At the ML-r2SCAN+rVV10 level, an ErSb (100) (Fm-3m)/MnPt (101) (P4/mmm) stack (remark: this method failed a lab check) shows a W_sep of 2.07 J m-2.
At the ML-r2SCAN+rVV10 level, Cu5Zn3 (P4/mmm, #123) shows a plasma energy of 8.98 eV.
According to ML-r2SCAN+D3, a-Ge0.2Te0.13S0.67 (remark: a learned potential made the glass) has an estimated bandgap energy with band tails omitted of 1.95 eV.
According to ML-r2SCAN meta-GGA, VPd3 on Si(001), with segregated Sn has an interface energy per unit area of -0.46 J m-2.
At the ML-r2SCAN meta-GGA level, MgCuGa5 (P4/mmm, #123) shows an estimated band gap Eg of 0.00 eV.
At the ML-r2SCAN+rVV10 with HSE06 band edges level, the NbIr (100) (P4/mmm)/IrAs3 (100) (Im-3) contact (remark: this method failed a lab check) shows an electron injection barrier of 1.03 eV.
At the ML-HSE06 hybrid DFT level, AgAsS3 (Imma, #74) shows an electronic part of the relative permittivity (εel) of 6.51.
At the ML-HSE06 hybrid DFT level, Ga3WN5 (R3m, #160) shows an estimated band gap Eg of 1.41 eV.
According to ML-r2SCAN meta-GGA, BaSc2Ge3O10 (P21/m, #11) has a conduction-band effective mass of 0.51 m_0.
At the ML-r2SCAN meta-GGA level, a dilute V impurity in Pd shows an E_sol relative to the pure solute element of -1.54 eV.
According to ML-r2SCAN and r2SCAN+rVV10, HgSiSe3 (Cmcm) has a total (electronic + ionic) dielectric constant of 13.1.
According to ML-r2SCAN meta-GGA, the TaSe(0001) surface (P-6m2, #187) has a surface energy of 0.54 J m-2.
According to ML-r2SCAN meta-GGA, Cs2RbNp3O12 (R-3m, #166) has an estimated band gap Eg of 1.00 eV.
According to ML-r2SCAN+rVV10, a-Si0.77Nb0.13Pb0.08Ge0.02O1.98 (remark: a learned potential made the glass) has a formation energy relative to the pure elements of -2.85 eV per atom.
According to an ML model of a dielectric-dependent hybrid + SOC, the K0.5Ag0.5SbO3/LaAl0.5Sc0.5O3 heterojunction grown on Ca0.5Pb0.5SnO3(001) (remark: this method failed a lab check) has a barrier height for holes going from the first layer to the second layer of 0.43 eV.
At the ML-DFT-LDA level, ordered AlGaSe1.5S1.5 (R-3m, #166) shows a bulk modulus B of 42.7 GPa.
According to ML-r2SCAN meta-GGA, FePbF4 (P4/mmm, #123) has an effective mass of holes of 27.9 m_0.
At the ML-r2SCAN meta-GGA level, an Ag3Sb gate electrode on a-HfO2 (remark: a learned potential made the glass) shows an unrelaxed Wad of 0.44 J m-2.
At the ML-HSE06 + SOC level, the Al0.4375Ga0.5625As/In0.375Al0.625As0.875P0.125 heterojunction grown on Hg0.3125Zn0.6875S0.9375Se0.0625(110) (remark: this method failed a lab check) shows a barrier height for holes going from the first layer to the second layer of -0.02 eV.
At the ML-r2SCAN+rVV10 level, I41/amd TiO2(112) on I-42d CuInS2(110) (remark: this method failed a lab check) shows a W_sep of 0.65 J m-2.
According to ML-r2SCAN meta-GGA, the CeMnSe3(1 0 0) surface (Pnma, #62) has a surface energy of 0.50 J m-2.
According to ML-DFT (PBEsol), the (0001) surface of Y10HfSn3S10 (P63/m) has a work function Φ of 3.92 eV.
At the ML-r2SCAN+rVV10 with HSE06 band edges level, the Se (10-10) (P3121)/ScNbO4 (110) (P2/c) interface, lattice match 2 shows a barrier height for holes going from the film to the substrate of 2.47 eV.
At the ML-r2SCAN meta-GGA level, the ErAl3(2 1 1) surface (Pm-3m, #221) shows a surface energy of 1.37 J m-2.